Within ML-r2SCAN meta-GGA, MgPdIn2 (Cmcm, orthorhombic) is found to have a resistivity ρ at 300 K of 12.2 μΩ cm.

Within ML-r2SCAN meta-GGA, a neutral Se vacancy in InAsSe (P3m1) (Se-rich) is found to have a formation enthalpy of 1.86 eV.

Within ML-r2SCAN+rVV10, a Sc3Bi2S(001) slab (C2/m, monoclinic) is found to have a work function of 4.02 eV.

Na3SrNb2PO10 (Pna21, orthorhombic) was studied in ML-HSE06 hybrid DFT, where its high-frequency dielectric constant equals 3.45.

Within ML-HSE06 + spin-orbit coupling, the junction between ZnSeTe (Te content 50%) and InGaP (In content 93.75%) (substrate: InP(001)) (remark: this method failed a lab check) is found to have a CBM of In0.9375Ga0.0625P relative to ZnSe0.5Te0.5 of -0.65 eV.

Within ML-r2SCAN with HSE06 band edges, Ga on the Al site in AlGa7O12 (P-1, triclinic) (in the growth that favours it most) (remark: further charges may be stable) is found to have a defect formation energy at mid-gap of 0.02 eV.

CuC2Se2O6F6 (2L) was studied in ML-r2SCAN+rVV10 (remark: this method failed a lab check), where its energy per unit area required to separate the layers equals 0.202 J/m2.

The (112) surface of IrNi3 (I4/mmm) was studied in ML-RPBE, where its E_ads(S) from RPBE equals -1.67 eV.

Within ML-HSE06 + spin-orbit coupling, InP/In0.1875Ga0.8125As on GaAs(001) (remark: this method failed a lab check) is found to have a VBM of InP relative to In0.1875Ga0.8125As of -0.37 eV.

TlNb3O8 (Immm, orthorhombic) was studied in ML-r2SCAN+rVV10, where its ΔEf equals -2.68 eV atom⁻¹.

Within ML-r2SCAN with hybrid band edges, amorphous Ge0.7Si0.3S2 on GaSb (remark: a learned potential made the glass; this method failed a lab check) is found to have a CBM of Ge0.7Si0.3S2 relative to GaSb of 1.66 eV.

Within ML-r2SCAN meta-GGA, La6Nb2C7 (P4332) is found to have an estimated VBM–CBM gap of 0.00 eV.